Approximate values from a learned model for materials that may not exist (not first-principles results):

At the ML-DFT-r2SCAN level, Ca2Pt3Al (R-3m) shows an intraband plasma frequency of 4.59 eV.
At the ML-DFT-r2SCAN level, NiPt$_{4}$Si$_{3}$Y$_{2}$ (P$\bar{4}$m2) shows an intraband plasma frequency of 3.78 eV.
According to ML-DFT-r2SCAN, ZrCu2Au (I-4m2) has an intraband plasma frequency of 4.26 eV.
At the ML-DFT-r2SCAN level, Ag$_{9}$Al$_{2}$Zn (P4/mmm) shows an intraband plasma frequency of 7.78 eV.
According to ML-DFT-r2SCAN, Ca3Ni4Cu4 (I-43m) has an intraband plasma frequency of 2.66 eV.
According to ML-DFT-r2SCAN, Ir$_{9}$Mn$_{2}$Rh (P3) has an intraband plasma frequency of 3.88 eV.
At the ML-DFT-r2SCAN level, Al3Ga4CuPd2 (C2/m) shows an intraband plasma frequency of 5.86 eV.
At the ML-DFT-r2SCAN level, AsEuLi (Pnma) shows an intraband plasma frequency of 0.48 eV.
At the ML-DFT-r2SCAN level, Au$_{2}$CrPt (Amm2) shows an intraband plasma frequency of 3.87 eV.
According to ML-DFT-r2SCAN, Au$_{5}$In$_{18}$Pd$_{2}$Sr$_{3}$V$_{6}$ (C2) has an intraband plasma frequency of 1.79 eV.
At the ML-DFT-r2SCAN level, Y4Al3Cr4Au (P4/nmm) shows an intraband plasma frequency of 2.02 eV.
At the ML-DFT-r2SCAN level, CaPd$_{3}$ (R$\bar{3}$m) shows an intraband plasma frequency of 3.13 eV.
At the ML-DFT-r2SCAN level, Ga$_{3}$NbNi$_{12}$ (P$\bar{3}$1m) shows an intraband plasma frequency of 2.27 eV.
According to ML-DFT-r2SCAN, B$_{7}$Cl$_{24}$GeMn$_{16}$Sc$_{32}$ (C2/m) has an intraband plasma frequency of 1.09 eV.
At the ML-DFT-r2SCAN level, Mg6Co2Ni2As3Rh9 (Cmc21) shows an intraband plasma frequency of 2.74 eV.
At the ML-DFT-r2SCAN level, Al7Pd10 (Fmmm) shows an intraband plasma frequency of 5.08 eV.
At the ML-DFT-r2SCAN level, H$_{9}$Ni$_{3}$SrTi$_{2}$ (P3$_{1}$12) shows an intraband plasma energy at the r2SCAN level of 2.08 eV.
At the ML-DFT-r2SCAN level, Ir$_{3}$La$_{2}$PdSi$_{4}$ (Cm) shows an intraband plasma frequency of 3.40 eV.
According to ML-DFT-r2SCAN, C$_{3}$Ge$_{3}$Mo$_{2}$Ta$_{4}$ (C2/c) has an intraband plasma frequency of 4.23 eV.
According to ML-DFT-r2SCAN, CuIrZn$_{3}$ (Cmcm) has an intraband plasma frequency of 5.16 eV.
At the ML-DFT-r2SCAN level, Au$_{4}$NbTi (P4/mmm) shows an intraband plasma frequency of 4.11 eV.
According to ML-DFT-r2SCAN, MgIrGeZn (F-43m) has an intraband plasma frequency of 6.20 eV.
At the ML-DFT-r2SCAN level, InPt$_{2}$SbSr (P2$_{1}$/m) shows an intraband plasma frequency of 4.31 eV.
According to ML-r2SCAN+rVV10, NbMg2Sn6 (Cm) has an intraband plasma frequency of 3.43 eV.